Surrogate-model predictions

According to ML-predicted r2SCAN+rVV10, a TaAs₂(201̄)/InSe(0001) (P6₃/mmc) junction (remark: this method failed a lab check: work of separation) has a W_sep of 0.29 J/m2. At the ML-predicted r2SCAN+rVV10 level, a VP(101̄0)/RuTe₂(110) junction (remark: this method failed a lab check: work of separation) shows a W_sep of 1.69 J/m2.